Estimates, from a fitted model

compound | ML-estimated Debye temperature θ_D [K]
Ti$_2$K$_2$Sb$_2$O | 190
cubic NiCoFeYCr (Fm$\bar{3}$m) | 310
Fe$_5$CeP | 360
I4/mmm LaSr0.54Ba0.46NiO4 | 370
TiTaN | 460
NiI$_3$O$_2$ | 170
Ti$_3$Al$_{0.3}$Ga$_{0.7}$ | 440
NiAuFe$_6$ | 310